{"compound": "orthorhombic BiSr4AsO", "space_group": "Cmcm", "method": "ML-HSE06 hybrid DFT", "high-frequency dielectric constant": 7.21}
{"compound": "Dy2Sr2O5 gate dielectric on GaN", "method": "ML-r2SCAN with hybrid band edges", "remark": "a learned potential made the glass; this method failed a lab check; 4f levels left out", "conduction band discontinuity (Dy2Sr2O5 relative to GaN) [eV]": 1.29}
{"compound": "GaAs/Ge0.9375Sn0.0625 heterostructure, (001) orientation, at the in-plane lattice constant of AlAs0.4375P0.5625", "method": "ML-HSE06 + SOC", "remark": "this method failed a lab check", "CBO (Ge0.9375Sn0.0625 − GaAs) [eV]": -0.14}
{"compound": "Fm-3m TiN(100) on Cmcm VB(010)", "method": "ML-r2SCAN+rVV10", "remark": "this method failed a lab check", "interfacial work of separation [J/m2]": 4.17}
{"compound": "tetragonal Hf3GeO8", "space_group": "I-42m", "system": "vanadium atom occupying a Hf lattice site", "method": "ML-r2SCAN with HSE06 band edges", "remark": "further charges may be stable", "(1+/0) defect level above the top of the valence band [eV]": 2.37}
{"compound": "triclinic BaKP3O9", "space_group": "P-1", "method": "ML-r2SCAN+rVV10", "ΔH_f [eV per atom]": -2.69}
{"compound": "Mg2Ge2AsP3", "space_group": "C2", "system": "(10-1) surface", "method": "an ML model of the study of adsorption in HSE06 (starting from r2SCAN's structures)", "E_ads of CO (HSE06) [eV]": -0.47}
{"compound": "Al6Ga2SiO14", "space_group": "Ibam", "system": "temperature: 300", "method": "ML-r2SCAN meta-GGA", "average LTC at 300 K excluding isotope scattering, from r2SCAN Boltzmann transport calculations [W m-1 K-1]": 17.4}